Estimated by a model fitted to DFT

cubic TmAu (110) deposited on orthorhombic BaPdS₂ (110) / ML-r2SCAN+rVV10 (remark: this method failed a lab check: work of separation) / work of separation 1.73 J/m²
tetragonal V₈N (100) deposited on cubic K₂Se (111) / ML-r2SCAN+rVV10 (remark: this method failed a lab check: work of separation) / work of separation 0.97 J/m²